Estimates, from a fitted model

# ML-estimated enthalpy of formation from the elements [eV/atom]
Ni2Lu3 = -0.42
PtBr2 = -0.32
HGaF4 = -2.56
HgH2 = 0.26
PH5 = 0.05
La0.06Ce0.94O2 = -3.79
PtMnGd = -0.80
CuI2 = -0.23